Estimated by a model fitted to DFT

With ML-predicted r2SCAN, we obtain for vacancy-assisted diffusion of substitutional S on C sites in 4H-SiC (charge state +2) a migration barrier of 4.67 eV. Calculations on Te hopping between interstitial positions in rock-salt MgO (charge state -2) with surrogate r2SCAN yield a migration barrier of 1.54 eV. With ML-estimated r2SCAN, we obtain for Pd hopping between interstitial positions in zinc-blende GaAs (charge state 0) a migration barrier of 0.3 eV. Calculations on Zn migration by the vacancy mechanism in ZrO2 (P21/c) (monoclinic, on Zr's site, paired with a vacancy of Zr, charge -6) with ML-estimated r2SCAN yield a migration barrier of 2.07 eV. Calculations on vacancy-assisted diffusion of substitutional Ni on N sites in rock-salt TiN with ML-estimated r2SCAN yield a migration barrier of 3.51 eV. Calculations on vacancy-assisted diffusion of substitutional Sb on Ca sites in fluorite-type CaF2 (charge state +1) with surrogate HSE06 yield a migration barrier of 2.63 eV. Calculations on N hopping between interstitial positions in monoclinic HfO2 (charge state -3) with ML-estimated r2SCAN yield a migration barrier of 2.29 eV. With ML-r2SCAN, we obtain for Zr hopping between interstitial positions in ordered zinc-blende SiGe (charge state +2) a migration barrier of 1.91 eV. Calculations on O hopping between interstitial positions in β-Si3N4 (charge state +2) with surrogate r2SCAN yield a migration barrier of 1.29 eV. Calculations on vacancy-assisted diffusion of substitutional Zr on Cd sites in zinc-blende CdTe (charge state 0) with ML-estimated HSE06 yield a migration barrier of 1.39 eV. With ML-predicted r2SCAN, we obtain for Pd hopping between interstitial positions in β-Ga2O3 (charge state +2) a migration barrier of 0.83 eV. With ML-estimated HSE06, we obtain for vanadium hopping between interstitial positions in zinc-blende ZnTe (charge state +2) a migration barrier of 1.34 eV. With ML-predicted r2SCAN, we obtain for S hopping between interstitial positions in orthorhombic YF3 (charge state 0) a migration barrier of 0.55 eV. With ML-estimated HSE06, we obtain for Bi migration by the interstitial mechanism in AlAs (F-43m) (zinc-blende, charge 0) a migration barrier of 1.17 eV. Calculations on F migration by the vacancy mechanism in ZnS (F-43m) (zinc-blende, on S's site, paired with a vacancy of S, charge +3) with estimated r2SCAN yield a migration barrier of 1.74 eV. Calculations on Si hopping between interstitial positions in θ-Al2O3 (charge state +2) with ML-predicted HSE06 yield a migration barrier of 0.9 eV.